Note: every value here is a machine-learned estimate of the named method's result; none was calculated or measured. Some random noise has been added.

In the case of a vacancy whose nearest neighbours include two Bi and one Si in diamond-cubic Ge (Fd-3m) (remark: all defects neutral), the total vacancy-dopant binding energy from ML-estimated HSE is 3.25 eV.
ML-estimated HSE complex binding energy (energy cost of separating the pair) for neutral pair from neutral constituents for P on C's site next to interstitial Ru in 4H-SiC (P63mc): 0.96 eV.
When a pair made of substitutional As on the Ti site and substitutional Li on the Ti site (As_Ti–Li_Ti) in anatase (titanium dioxide) is treated with ML-estimated HSE, the pair binding energy for neutral pair from neutral constituents (energy cost of separating the pair) is 3.59 eV.
According to ML-estimated r²SCAN, the segregation energy for Sn on the Si sublattice at the interface of Nb on Si(110) (remark: an idealized interface) equals -0.6 eV.
We consider the AgMg(110)-on-rhombohedral MoB2-type MoB2(10-14) interface carrying O at an areal density of 8.6 nm^-2 (remark: not checked against measurements), for which the ML-estimated r²SCAN relaxed work of separation (cost per unit area of detaching the film, with the impurity on the more favourable face) is 1.89 J m-2.
As for MoTe2 monolayer with a single Mo adatom sitting right next to a single O adatom, the neutral-state binding energy with ML-estimated HSE comes out at 1.39 eV.
Property: E_bind for neutral defects (positive if bound); system: the Cr–Pt complex (Cr_Zr–Ptᵢ) in zircon-type ZrSiO₄; ML-estimated HSE value: about 6.0 eV.
Within the ML-estimated r²SCAN approximation, the interface segregation energy (lowest-energy interface site minus semiconductor bulk site) for a single Sb atom replacing Si located at the SiGe(100)/HfN0.52O1.22 boundary (remark: an idealized interface; a learned potential made the glass) takes the value -0.5 eV.
Modelling Fe on Si's site next to interstitial Cu in Si2N2O (Cmc21) with ML-estimated HSE, one finds that the binding energy of the complex (positive if bound) for neutral defects is 5.1 eV.
Method: ML-estimated r²SCAN; property: segregation energy (energy change on moving the dopant from inside the semiconductor to its most stable interface site); structure: the Au_i defect where Ag meets Ge(110) (remark: an idealized interface); value: -1.73 eV.
In this work, the relaxed separation work (lower of the values for leaving the impurity on the film or on the substrate) for Na(110) in contact with TaN-terminated TaN(0001) (ε-TaN type) across an interface containing 2.1 atoms/nm² of F (remark: not checked against measurements) at the ML-estimated r²SCAN level is 1.5 J m-2.
Density functional theory with ML-estimated HSE puts the binding energy of the complex (neutral defects, energy cost of separating the pair) for V_{O}–Co_{La} in hexagonal La2O3 (P-3m1) at 1.4 eV.
The ML-estimated r²SCAN data give the work of separation after relaxation for Rh(111) on Ga2O3(100) (β-gallia type) with B at 5.7 atoms per nm² between them (remark: not checked against measurements) as 1.1 J m-2.
ML-estimated r²SCAN puts the interfacial work of separation (both surfaces relaxed, impurity retained by the one that binds it more strongly) for C-terminated tungsten carbide-type WC(0001) coated with Ca(111), with 6.3 B atoms per square nanometre at the boundary (remark: not checked against measurements) at 3.29 J m-2.
The segregation energy that ML-estimated r²SCAN assigns to an interstitial Sc atom where VGe2 meets Si(110) (remark: an idealized interface) is -2.4 eV.
According to ML-estimated r2SCAN+rVV10, the relaxed separation energy per unit area for the Au(111)-on-rhombohedral trifluoride-type AlF3(01-12) interface carrying 9.0 atoms of H per square nanometre (remark: this method failed a lab check: a work of adhesion's change between two substrates) equals about 0.4 J m-2.
